At the ML-r²SCAN+rVV10 with HSE06 band edges level, a NaHoS$_{2}$(0001)/cubic CdSe(110) stack (remark: 4f levels left out) shows a valence band offset (film relative to the substrate) of 0.9 eV.
According to ML-r²SCAN+rVV10, Si$_{3}$Ge(112) [diamond structure (110)] on a CuAlTe$_{2}$(001) substrate (remark: this method failed a lab check) has an interfacial work of separation of 1.3 J/m2.
According to ML-HSE06+SOC, the InP/InAlAs (87.5% In) heterojunction, pseudomorphic on In$_{0.125}$Al$_{0.875}$Sb(001) (remark: this method failed a lab check) has a conduction band offset (second layer relative to the first layer) of -0.3 eV.
According to ML-r²SCAN+rVV10, Fm-3m VH2(111) on P4/nmm LaCuOS(101) (remark: this method failed a lab check) has an interfacial work of separation of 1.0 J/m2.